{"formula": "amorphous Si66Ti34 oxide", "xc": "an ML model of a learned potential", "density [g cm⁻³]": 2.61}